Surrogate-model predictions

We ran estimated HSE06 on an extra, interstitial K atom beside interstitial H in m-HfO2 and found that its binding energy (positive if they attract) (between neutral defects) is 3.44 eV.